{"compound": "HgPt2S4", "space_group": "P2/m", "method": "ML-r²SCAN", "mean electron effective mass [electron masses]": 0.33}
{"compound": "Ba2F6Ti", "space_group": "Pbca", "method": "ML-r2SCAN+U", "mean electron effective mass [electron masses]": 15.9}
{"compound": "As2InKO7", "space_group": "P2_1/c", "method": "ML-r²SCAN", "mean electron effective mass [electron masses]": 0.45}
{"compound": "As2BaH4O8", "space_group": "Pccn", "method": "ML-r²SCAN", "mean electron effective mass [electron masses]": 0.55}
{"compound": "LaInS2", "space_group": "R-3m", "method": "ML-HSE06 with spin-orbit coupling where it matters, over all directions", "mean electron effective mass [electron masses]": 1.04}
{"compound": "C6H2Cl3I", "space_group": "P2_1/c", "method": "ML-r2SCAN+rVV10", "mean electron effective mass [electron masses]": 3.4}
{"compound": "Ra2MnZnCrPoO12", "space_group": "P-1", "method": "ML-r²SCAN", "mean electron effective mass [electron masses]": 6.2}
{"compound": "Ba2Br7GaPU", "space_group": "C2/m", "method": "ML-r2SCAN+rVV10", "mean electron effective mass [electron masses]": 1.86}